Rough figures, taken from calculations and perturbed at random

Q: What does approximate HSE06 give for the Ag_Cd-H_i pair in cubic CdTe?
A: The binding energy for Ag_Cd(-1) + H_i(+1) → Ag_Cd–H_i(0) is 0.94 eV.

Q: What does approximate HSE06 give for Ti on the Hf site beside substitutional Sr on the Hf sublattice in Hf0.5Zr0.5O2 in hafnia's polar orthorhombic form, with Hf and Zr in alternate (001) planes (remark: the host may rearrange around Sr_Hf–Ti_Hf(+1); a lower state of Sr_Hf–Ti_Hf(+1) may be missing; the host may rearrange around Sr_Hf–Ti_Hf(0))?
A: The thermodynamic +1/0 level above the valence band is 0.76 eV.

Q: What does approximate r2SCAN give for migration of interstitial Zn in Ge [Fd-3m] (diamond-cubic, charge 0) (remark: At the lowest form or the saddle a carrier is only weakly bound, and spreads over much of the supercell)?
A: The hopping barrier for long-range diffusion (in all three dimensions) is 0.62 eV.

Task: estimate the approximate HSE06 result for the 1NN complex of F at a site normally held by O with the Sr-on-Hf substitution in monoclinic HfO2 [P21/c] (remark: the host may rearrange around F_O–Sr_Hf(+1)).
Answer: location of ε(+1/-1) above the valence band edge 1.14 eV

Task: estimate the approximate HSE06 result for interstitial Cl diffusion in BN [F-43m] (zinc-blende, charge -1) (remark: The final single points moved r2SCAN's barrier by +0.13 eV, so it depends on the k-points, or on which electronic state a run finds; At the highest saddle the closed shell isn't the lowest electronic state; If the spin changes on the way, to 2 unpaired electrons, the barrier in r2SCAN in the smaller cell could be as low as 2.69 eV).
Answer: energy barrier for diffusion (excluding formation) (in all three dimensions) 3.04 eV

Q: What does approximate HSE06 give for vacancy-mediated nitrogen diffusion in Sc2O3 [Ia-3] (bixbyite, on O's site, paired with a vacancy of O, charge +1)?
A: The long-range migration barrier (in all three dimensions) is 1.37 eV.

Q: What does approximate HSE06 give for C at a site normally held by Si and B on the Si sublattice on neighbouring sites in α-quartz SiO2?
A: The binding energy for all-neutral constituents is 1.29 eV.

Task: estimate the approximate HSE06 result for the nearest-neighbour pair of a vacancy left by a missing W atom and the W monovacancy in 2H-WS2 [P63/mmc] (remark: the host may rearrange around v_W–v_W(-1)).
Answer: 0/-1 level relative to the VBM 0.5 eV

Q: What does approximate HSE06 give for the Cu_Zn-S_O complex in wurtzite ZnO (remark: Cu_Zn–S_O can rearrange into a lower defect; at or just beyond a band edge in HSE06)?
A: The transition level for 0/-1 relative to the VBM is 2.54 eV.

Task: estimate the approximate HSE06 result for Si substituting for C and Sn on the C sublattice on neighbouring sites in diamond (C).
Answer: neutral-state association energy -3.5 eV

Q: What does approximate HSE06 give for an extra, interstitial F atom in SiGe, ordered as zinc blende (the real alloy is random) (remark: F_i(+1) can rearrange into a lower defect; F_i can rearrange into a lower defect)?
A: The energy of the +1/-1 transition below the conduction band bottom is 0.63 eV.

Task: estimate the approximate r2SCAN result for the Sn_Ni-V_Ni pair in Ni [Fm-3m] (fcc).
Answer: migration barrier (in all three dimensions) 1.59 eV

Task: estimate the approximate HSE06 result for a nearest-neighbor pair of silicon substituting for gallium and a Mg_Ga substitution in beta-Ga2O3 [C2/m].
Answer: binding energy (positive if they attract) (Fermi level at mid-gap) 0.68 eV

Task: estimate the approximate HSE06 result for a complex of C on the Ga site and an extra, interstitial N atom in wurtzite GaN.
Answer: transition level above valence band (+2/+1) 0.64 eV

Q: What does approximate HSE06 give for the N-on-Si substitution directly beside interstitial F in silicon?
A: The binding energy for all-neutral constituents is 2.76 eV.

Task: estimate the approximate HSE06 result for Cl on O's site next to Cl on O's site in Cu2O [Pn-3m] (remark: the host may rearrange around Cl_O(-1)).
Answer: energy lowering upon pairing, Cl_O(-1) + Cl_O(0) → Cl_O–Cl_O(-1) 0.89 eV